Estimates, from a fitted model

# ML-estimated high-frequency permittivity; ML-estimated volume per atom [Å³ per atom]; ML-estimated room-temperature thermal conductivity [W/(m K)]; ML-estimated enthalpy of formation from the elements [eV/atom]; ML-estimated bandgap [eV]
Cr0.1Mn0.9S is 7.0 18.93 2.4 -1.0 2.4
SrHf(LaO3)2 is 4.13 15.18 2.4 -3.7 5.3
Cd₀.₉₅Zn₀.₀₅As₂ is 11.2 25.1 1.9 -0.09 1.0
Ag₂ZnHfSe₄ is 6.7 24.6 0.48 -0.75 1.8
Al₂FeS₄ is 5.9 19.05 2.8 -1.2 1.9
ZnTa₄O₁₁ is 4.76 11.73 2.7 -2.9 4.3
TlGa₂N₃ (P6₃mc) is 6.6 13.04 21 -0.19 1.6
Mg2IrPbF12 is 2.56 13.43 1.7 -2.5 2.1
Ba₃Br₂O₂ is 3.45 27.4 1.2 -2.9 4.5
Li₄CoAuO₅ (P2₁/m) is 4.33 9.72 2.9 -1.6 1.9
Fe₁₂Ni₂O₂₂Sr₂ (R3̄m) is 5.4 10.97 5.0 -1.9 1.8
ZrSn₈Se₄S₆ is 13.3 25.3 0.60 -0.63 1.1
RbPrP₄O₁₂ is 2.62 13.90 1.7 -2.8 7.3
Al0.56In0.0294Ti0.0006Ga0.41N is 4.54 11.02 19 -1.2 4.4
Ca₃GaP₃ is 8.1 23.2 2.5 -1.1 1.4
Ca₃Mg₄Ni₄Ge₆O₂₃ is 3.29 11.33 3.1 -2.3 4.1
CeCo₄P₁₂ is 21.5 14.19 13 -0.64 0.18
BaK₂SnS₄ is 4.15 28.7 1.1 -1.5 3.3
LaO₄ScSr is 4.15 14.54 2.4 -3.7 5.4
MgSnP2 is 7.9 24.7 7.8 -0.42 1.9
Rb2AgAs3S6 is 5.3 26.7 0.68 -0.56 2.1
CeNiO₃ is 5.9 11.68 5.6 -2.7 2.0
Li2Se4O9 is 3.42 13.91 1.8 -1.2 4.2
Cs₃Co₄F₁₂ is 2.19 16.53 1.7 -2.6 4.2
Mg₀.₈₁Ca₀.₁₉O is 3.11 10.23 11 -3.1 7.1
CoBr is 4.90 21.9 3.0 -0.48 2.2
Y₂Ni₄O₇ is 4.45 11.13 5.5 -2.3 2.9
Sr₂Zn₂Fe₁₂O₂₂ is 5.2 11.09 4.9 -1.9 1.8
Dy₂Zr₂O₇ is 4.23 13.15 1.9 -3.8 4.8
BaLa2B2O7 is 3.53 13.81 2.2 -3.4 5.8
PbCr₂O₄ is 5.5 12.29 3.4 -2.0 2.1
SrP₂S₆ is 4.61 23.7 1.6 -0.9 3.3